Compound, Symmetry, System, Method, Remark, Result
BaBi2B4O10, "P21/c, monoclinic", "K substitutional on Ba, in the growth limit that most favours this defect", ML-r2SCAN with HSE06 band edges, further charges may be stable, formation energy with Fermi level in mid gap -0.26 eV
HfZr3O8, P1, interstitial H, "an ML model of the study of a defect (r2SCAN, against HSE06's band edges, with one trapped carrier's self-interaction removed)", further charges may be stable, "defect's formation energy in mid-gap, under the growth that favours it 0.95 eV"
U2O(PO4)2, "Cmce, orthorhombic", "native O interstitial, in the growth limit that most favours this defect", ML-r2SCAN with HSE06 band edges, further charges may be stable, formation energy with Fermi level in mid gap 1.70 eV
Ag2CdSnSe2S2, "C2, monoclinic", P substitutional on S, "an ML model of the study of a defect (r2SCAN+rVV10, against HSE06's band edges)", further charges may be stable, "defect's formation energy in mid-gap, under the growth that favours it 1.50 eV"
Ba3TeO6, "P-6, hexagonal", "Pr substitutional on Ba, in the growth limit that most favours this defect", ML-r2SCAN with HSE06 band edges, further charges may be stable, formation energy with Fermi level in mid gap 0.03 eV
CuMg2InS4, "I-42m, tetragonal", "Zn substitutional on Cu, in the growth limit that most favours this defect", ML-r2SCAN with HSE06 band edges, further charges may be stable, formation energy with Fermi level in mid gap 0.01 eV
Sr3OSe2, "C2, monoclinic", "Li substitutional on Sr, in the growth limit that most favours this defect", ML-r2SCAN with HSE06 band edges, further charges may be stable, formation energy with Fermi level in mid gap 0.65 eV
Cu2ZnSiTe4, "Pc, monoclinic", H interstitial defect, "an ML model of the study of a defect (r2SCAN, against HSE06's band edges)", further charges may be stable, "defect's formation energy in mid-gap, under the growth that favours it 1.42 eV"